Machine-learning estimates, not calculations

| Compound | Theory | Ideal work of separation [J/m2] |
|---|---|---|
| P-3m1 Ge2Sb2Te5(0001) on Pnma Cd2GeAs4(100) | ML-r²SCAN+rVV10 | 0.4 |